# Properties predicted by machine learning for materials that may not exist

Calculations on vanadium on the Mg site in CeMgN2 (R-3m) (Δμ at the growth limit of lowest defect ΔHf) with ML-r2SCAN with HSE06 band edges (remark: further charges may be stable) yield a formation energy with Fermi level at valence band top (charge 0) of 1.85 eV.
With ML-r2SCAN+U+rVV10, we obtain for Fr2NaCrMoBr9 (P-6m2) a predicted band gap with spin-orbit coupling of 1.43 eV.